Surrogate-model predictions

formula & functional & interface separation energy [J/m^2] \\
\hline
C40 TaGe$_{2}$ (10-11) on a hexagonal WC (10-10) substrate & ML-estimated r2SCAN+rVV10 & 2.94 \\